# Properties predicted by machine learning for known or invented materials

We ran ML-r2SCAN with HSE06 band edges on VNi2 on Si(110), with segregated B (remark: this method failed a lab check) and found that its electron injection barrier is 0.61 eV. We ran ML-r2SCAN with HSE06 band edges on LaRh3 on GaN(10-10) (remark: this method failed a lab check) and found that its electron injection barrier is 1.34 eV. When V3Pt on 6H-SiC(0001) is calculated with ML-r2SCAN with HSE06 band edges (remark: this method failed a lab check), the electron injection barrier is 0.82 eV. When Er5Ga3 in contact with N-terminated diamond(001) is calculated with ML-r2SCAN with HSE06 band edges (remark: this method failed a lab check; 4f levels left out), the electron injection barrier is 3.51 eV. We ran ML-r2SCAN with HSE06 band edges on PdIn on α-Ga2O3(0001) (remark: this method failed a lab check) and found that its electron injection barrier is 1.52 eV. When Nb3Ga2 in contact with AlP(001) is calculated with ML-r2SCAN with HSE06 band edges (remark: this method failed a lab check), the electron injection barrier is 0.59 eV. We ran ML-r2SCAN with HSE06 band edges on Ti2Cu3 on GaN(0001) (remark: this method failed a lab check) and found that its electron injection barrier is 0.61 eV. We ran ML-r2SCAN with HSE06 band edges on Ti2Pd3 on CdTe(110) (remark: this method failed a lab check) and found that its electron injection barrier is 0.05 eV. When AuCu3 in contact with InAlP2(001) is calculated with ML-r2SCAN with HSE06 band edges (remark: this method failed a lab check), the electron injection barrier is 1.19 eV. We ran ML-r2SCAN with HSE06 band edges on VSn2 in contact with α-Ga2O3(0001) (remark: this method failed a lab check) and found that its electron injection barrier is 1.11 eV. When Ta3B4 in contact with GaN(000-1) is calculated with ML-r2SCAN with HSE06 band edges (remark: this method failed a lab check), the electron injection barrier is 0.55 eV. We ran ML-r2SCAN with HSE06 band edges on YC2 in contact with GaP(001) (remark: this method failed a lab check) and found that its electron injection barrier is 0.98 eV. When ScFe2 on GaN(10-10) is calculated with ML-r2SCAN with HSE06 band edges (remark: this method failed a lab check), the electron injection barrier is 0.93 eV. We ran ML-r2SCAN with HSE06 band edges on LaIr2 on diamond(110) (remark: this method failed a lab check) and found that its electron injection barrier is 4.07 eV. When Pb in contact with N-terminated diamond(111) is calculated with ML-r2SCAN with HSE06 band edges (remark: this method failed a lab check), the electron injection barrier is 0.51 eV. When CoPt in contact with diamond(111) is calculated with ML-r2SCAN with HSE06 band edges (remark: this method failed a lab check), the electron injection barrier is 4.28 eV.